{"compound": "BaHf0.25Ti0.75O3/KTaO3 on KTaO3(001)", "method": "an ML model of a dielectric-dependent hybrid with spin–orbit coupling", "remark": "this method failed a lab check", "valence band offset E_v(first layer) − E_v(second layer) [eV]": 0.16}
{"compound": "Ba0.5Pb0.5Zr0.25Ti0.75O3/LaAl0.5Sc0.5O3 on LSAT(001)", "method": "an ML model of a dielectric-dependent hybrid with spin–orbit coupling", "remark": "this method failed a lab check", "valence band offset E_v(first layer) − E_v(second layer) [eV]": 0.98}
{"compound": "La0.5Y0.5Ga0.5Lu0.5O3/Sr0.5Pb0.5Sn0.5Ti0.5O3 heterojunction, (001) orientation, at the in-plane lattice constant of GdScO3", "method": "an ML model of a dielectric-dependent hybrid with spin–orbit coupling", "remark": "this method failed a lab check", "valence band offset E_v(first layer) − E_v(second layer) [eV]": -0.48}
{"compound": "Ca0.5Pb0.5HfO3/PbHfO3 on LaScO3(001)", "method": "an ML model of a dielectric-dependent hybrid with spin–orbit coupling", "remark": "this method failed a lab check", "valence band offset E_v(first layer) − E_v(second layer) [eV]": 0.23}
{"compound": "PbHfO3/SrZr0.5Hf0.5O3 on CaTiO3(001)", "method": "an ML model of a dielectric-dependent hybrid with spin–orbit coupling", "remark": "this method failed a lab check", "valence band offset E_v(first layer) − E_v(second layer) [eV]": 1.34}
{"compound": "β-Al1.5In0.25Ga0.25O3/β-Al0.5In0.5GaO3 on β-Al0.25In0.5Ga1.25O3(010)", "method": "an ML model of a dielectric-dependent hybrid with spin–orbit coupling", "remark": "this method failed a lab check", "valence band offset E_v(first layer) − E_v(second layer) [eV]": -0.35}
{"compound": "Ca0.5Pb0.5Zr0.5Hf0.5O3/LaAl0.5Sc0.5O3 heterojunction, (001) orientation, at the in-plane lattice constant of PrScO3", "method": "an ML model of a dielectric-dependent hybrid with spin–orbit coupling", "remark": "this method failed a lab check", "valence band offset E_v(first layer) − E_v(second layer) [eV]": 1.05}
{"compound": "YScO3/PbHf0.5Sn0.5O3 heterojunction, (001) orientation, at the in-plane lattice constant of SrTiO3", "method": "an ML model of a dielectric-dependent hybrid with spin–orbit coupling", "remark": "this method failed a lab check", "valence band offset E_v(first layer) − E_v(second layer) [eV]": -0.65}